Machine-learning estimates, not calculations

monoclinic zirconium(IV) oxide (space group No. 14), nearest-neighbor Zn_{Zr}–F_{i} pair / surrogate HSE06 (remark: shallow levels aren't counted) / (1-/0) charge transition level above the VBM 1.05 eV